These calculated values have been blurred a little, so none is exact.

As for a Ti substitutional on Si in β-Si3N4, the transition level above valence band (0/-1) with approximate PBE0 comes out at about 4.08 eV.
Note that the approximate r2SCAN migration barrier (within the (0 0 1) plane) for Pd interstitial migration in 4H-SiC (q = 0) is 1.3 eV.
Density functional theory with approximate r²SCAN with HSE06 band edges puts the hole barrier for TiSi on Si(001), with segregated Hf (remark: this method failed its lab check) at 0.47 eV.
Q: What is the approximate r²SCAN+rVV10 with HSE06 band edges valence offset (film less substrate) for Pnma TaVO5(010) on Fm-3m SrF2(111)? A: about 1.86 eV.
System: a substitutional Al impurity (Ga or In site) at the In0.5Ga0.5P/GaAs(001) interface (1.56×10¹⁴ per cm²); functional: approximate r2SCAN; segregation energy (from the interior of GaAs): about -0.10 eV.
For the metastable transition level above valence band (0/-1) for the N-S pair (N_{i}–S_{C}) in 4H-SiC, the approximate HSE06 value is about 2.61 eV.
The entry for the S-Nb pair (S_{O}–Nb_{Hf}) in m-HfO2 (remark: a level of Nb_Hf–S_O may be missing) records the approximate HSE06 binding energy (positive if they attract) (Fermi level at mid-gap) as about 0.5 eV.
Going by approximate HSE06, the binding energy (positive if they attract) (between neutral defects) for the H-vacancy pair (H_{i}–V_{N}) in alpha-GaN should be 1.8 eV.
Approximate HSE06 | the As-Al pair (As_{Ge}–Al_{Ge}) in alpha-Ge | binding energy (positive if they attract) (between neutral defects) | 1.34 eV
In the approximate r2SCAN description of As on N's site next to C on N's site in wurtzite GaN (P63mc), the lowest energy found relative to the nearest pair (charge -1, 4.5 Å apart) is about -0.02 eV.
Q: What is the approximate r2SCAN segregation energy (from the interior of GaAs) for Sn in place of Al or Ga at the interface of Al0.5Ga0.5As on GaAs(001) (0.78×10¹⁴ per cm²)? A: 0.0 eV.
For the MoO3(100)/Ho2O3(100) heterojunction (remark: 4f levels left out), approximate r²SCAN+rVV10 with HSE06 band edges gives the conduction offset (film less substrate) as -1.97 eV.
As for the O-Zr pair (O_{i}–Zr_{In}) in c-In2O3, the binding energy (positive if they attract) (Zr_In(+1) + O_i(-2) → Zr_In–O_i(-1)) with approximate PBE0 comes out at about 1.64 eV.
Within the approximate r²SCAN with hybrid band edges approximation, the electron barrier for a 4H-SiC channel with an amorphous Sm0.8Sc0.2O1.5 dielectric (remark: a learned potential made the glass; this method failed a lab check: barrier for electrons; 4f levels left out) takes the value 0.10 eV.
With exchange and correlation described by approximate HSE06, the transition level below conduction band (0/-1) for the vacancy-C pair (V_{W}–C_{S}) in 2H-WS2 (#194) is 0.54 eV.
